## monoclinic RbPa(AsO4)2 (space group C2/m)
ML-r2SCAN shifted to the HSE06 gap results
estimated energy difference ΔE (absorption onset minus band gap): 0.33 eV

## trigonal RbNaUBr6 (space group P312)
ML-r2SCAN shifted to the HSE06 gap results
estimated energy difference ΔE (absorption onset minus band gap): 0.49 eV

## monoclinic K2ZnBr4 (potassium tetrabromozincate) (space group C2/m)
ML-r2SCAN+rVV10 shifted to the HSE06 gap results
estimated energy difference ΔE (absorption onset minus band gap): 0.08 eV

## monoclinic Mg5Bi2O2 (space group C2/m)
ML-r2SCAN+rVV10 shifted to the HSE06 gap results
estimated energy difference ΔE (absorption onset minus band gap): 0.56 eV

## rhombohedral Th3SbN3 (space group R-3)
ML-r2SCAN shifted to the HSE06 gap results
estimated energy difference ΔE (absorption onset minus band gap): 0.17 eV

## cubic BaSr2O9 (space group P-43m)
ML-r2SCAN shifted to the HSE06 gap results
estimated energy difference ΔE (absorption onset minus band gap): 0.12 eV

## triclinic C13H13F2IP2 (space group P-1)
ML-r2SCAN+rVV10 shifted to the HSE06 gap results
estimated energy difference ΔE (absorption onset minus band gap): 0.07 eV

## α-lithium aluminum hexahydride
ML-r2SCAN+rVV10 shifted to the HSE06 gap results
estimated energy difference ΔE (absorption onset minus band gap): 0.75 eV

## CaBiNbO6 (space group P-31c)
ML-r2SCAN shifted to the HSE06 gap results
estimated energy difference ΔE (absorption onset minus band gap): 0.23 eV

## orthorhombic Sr3HfO5 (space group Pmc2_1)
ML-r2SCAN shifted to the HSE06 gap results
estimated energy difference ΔE (absorption onset minus band gap): 0.41 eV

## orthorhombic Ca3AcSbSeBr6O20 (space group Cmcm)
ML-r2SCAN shifted to the HSE06 gap results
estimated energy difference ΔE (absorption onset minus band gap): 0.31 eV

## monoclinic SrGaO2Cl (space group C2/m)
ML-r2SCAN shifted to the HSE06 gap results
estimated energy difference ΔE (absorption onset minus band gap): 0.18 eV

## monoclinic CaMg(O2)2 (space group P2_1/c)
ML-r2SCAN+rVV10 shifted to the HSE06 gap results
estimated energy difference ΔE (absorption onset minus band gap): 0.17 eV

## monoclinic In2Te2S (space group C2/m)
ML-r2SCAN+rVV10 shifted to the HSE06 gap results
estimated energy difference ΔE (absorption onset minus band gap): 0.19 eV

## orthorhombic Li2BeF4 (FLiBe) (space group Pnma)
ML-r2SCAN shifted to the HSE06 gap results
estimated energy difference ΔE (absorption onset minus band gap): 0.17 eV

## triclinic Hf7SnO16 (space group P1)
ML-r2SCAN shifted to the HSE06 gap results
estimated energy difference ΔE (absorption onset minus band gap): 0.17 eV

## orthorhombic Na2TcF6 (space group Immm)
ML-r2SCAN shifted to the HSE06 gap results
estimated energy difference ΔE (absorption onset minus band gap): 0.30 eV

## rhombohedral CaAgAsCl3F3 (space group R3c)
ML-r2SCAN shifted to the HSE06 gap results
estimated energy difference ΔE (absorption onset minus band gap): 0.15 eV

## RbAcS2 (space group R-3m)
ML-r2SCAN+rVV10 shifted to the HSE06 gap results
estimated energy difference ΔE (absorption onset minus band gap): 0.18 eV

## tetragonal AlVO4 (aluminium vanadate) (space group I4_1md)
ML-r2SCAN shifted to the HSE06 gap results
estimated energy difference ΔE (absorption onset minus band gap): 0.33 eV

## Cs2KIrCl6 (space group Fm-3m)
ML-r2SCAN+rVV10 shifted to the HSE06 gap results
estimated energy difference ΔE (absorption onset minus band gap): 0.79 eV

## HPaN2 (space group I41/amd)
ML-r2SCAN shifted to the HSE06 gap with spin–orbit coupling results
estimated energy difference ΔE (absorption onset minus band gap): 0.33 eV

## rhombohedral Na2ScClO6 (space group R3)
ML-r2SCAN shifted to the HSE06 gap results
estimated energy difference ΔE (absorption onset minus band gap): 0.33 eV

## triclinic Na7MgPt4C16N16 (space group P1)
ML-r2SCAN shifted to the HSE06 gap results
estimated energy difference ΔE (absorption onset minus band gap): 0.07 eV

## triclinic Rb3GePSe7 (space group P-1)
ML-r2SCAN+rVV10 shifted to the HSE06 gap results
estimated energy difference ΔE (absorption onset minus band gap): 0.14 eV

## CdPtF6 (space group R-3)
ML-r2SCAN+rVV10 shifted to the HSE06 gap results
estimated energy difference ΔE (absorption onset minus band gap): 0.22 eV

## Cs2PaThO6 (space group P4/mmm)
ML-r2SCAN shifted to the HSE06 gap results
estimated energy difference ΔE (absorption onset minus band gap): 0.60 eV

## triclinic C16H14Cl2F4OZn (space group P-1)
ML-r2SCAN+rVV10 shifted to the HSE06 gap results
estimated energy difference ΔE (absorption onset minus band gap): 0.06 eV

## NaSnBr2F (space group P21/m)
ML-r2SCAN+rVV10 shifted to the HSE06 gap results
estimated energy difference ΔE (absorption onset minus band gap): 0.24 eV

## monoclinic LiKF2 (space group C2/m)
ML-r2SCAN shifted to the HSE06 gap results
estimated energy difference ΔE (absorption onset minus band gap): 0.11 eV

## monoclinic Ge3TeBr7 (space group Cm)
ML-r2SCAN+U+rVV10 shifted to the HSE06 gap results
estimated energy difference ΔE (absorption onset minus band gap): 0.13 eV

## orthorhombic KNaLiAgS4 (space group Fmmm)
ML-r2SCAN shifted to the HSE06 gap results
estimated energy difference ΔE (absorption onset minus band gap): 0.46 eV